compound; symmetry; case; theory; remark; result
ThSi2-type ytterbium disilicide; -; (101) facet; an ML model of the study of adsorption in HSE06 (starting from r²SCAN's structures); -; adsorption energy E_ads of CO calculated with the HSE06 hybrid functional -0.89 eV
glassy Si0.89Al0.11OxNy (N/(N+O) = 0.41); -; -; ML-r²SCAN with HSE06's shift; "a learned potential made the glass; this method failed a lab check"; estimated Tauc gap 5.36 eV
Ca2Au3Sn; P-42m; -; ML-r2SCAN; -; bulk modulus 66 GPa
Sn5O6; P21/c; (210) facet; ML-r²SCAN+rVV10; -; surface energy 0.54 J/m2
Ga4As3P; P-43m; nitrogen atom occupying an arsenic lattice site; ML-r²SCAN with HSE06 band edges; further charges may be stable; (0/-) acceptor level above the valence band 1.62 eV
Fe2P-type Pd2Si(10-10)/orthorhombic Ag3PS4(010); -; -; ML-r²SCAN+rVV10 with HSE06 band edges; this method failed a lab check; electron injection barrier 1.25 eV
K5InBr6; C2/m; -; ML-HSE06; -; estimated bandgap 4.40 eV
iridium; Fm-3m; dilute Sc impurity; ML-r2SCAN; -; solution energy relative to the elemental solute -2.41 eV
glassy Co60N3P13Si24 (2.765 g/cc); -; -; ML-r²SCAN+rVV10; a learned potential made the glass; per-atom formation energy -0.04 eV per atom
grossite CaAl4O7(11-1) covered by cubic AlP(100); -; -; ML-r²SCAN+rVV10; this method failed a lab check; work of separation per unit area 1.93 J/m2
Al2ZrN3; P-3m1; neutral N vacancy, N-rich; ML-r2SCAN; -; formation enthalpy 3.63 eV
ScCuSrSe2S; Cmcm; -; ML-r2SCAN; -; electron effective mass m* 0.71 m₀
Li4Si4TeO12; Ccc2; -; ML-r2SCAN; -; static relative permittivity 7.3
ScBa3Sb3; R3c; -; ML-r²SCAN+rVV10; -; formation energy -1.25 eV per atom
Sr3Si4P6; P21/m; (350) facet, from the bulk band edges; ML-HSE06; -; E_vac − E_VBM 3.97 eV
Mo3Si/4H-SiC(000-1); -; -; ML-r²SCAN with HSE06 band edges; this method failed a lab check; electron injection barrier 1.44 eV
BaGe4Bi; Immm; -; ML-r2SCAN; -; formation energy -0.21 eV per atom
silver lanthanum tungstate; P-1; at T = 300 K; ML-r2SCAN; -; phonon thermal conductivity of the isotopically pure crystal 1.34 W/m·K
In2Mo15V2; P4/mmm; (102) facet; ML-r2SCAN; -; surface energy 2.71 J/m2
amorphous Nb81Zr12Ca7 oxide; -; -; ML-r²SCAN with HSE06's shift; "a learned potential made the glass; this method failed a lab check"; estimated Tauc gap 4.22 eV
Ag4ScYSb2Se8; P2/m; -; ML-r²SCAN, without spin-orbit coupling, averaged at 300 K, over all directions; -; direction-averaged hole mass 0.296 m₀
Pm-3m ZrRu(110) on P3121 Te(10-10); -; -; ML-r²SCAN+rVV10; this method failed a lab check; work of separation per unit area 2.56 J/m2
Cd2AlMgK7Te4S4; P-1; -; ML-r²SCAN and r²SCAN+rVV10; -; high-frequency dielectric constant 4.17
Ta2MgLiHO4; P-6c2; -; ML-r²SCANh; -; estimated bandgap 2.56 eV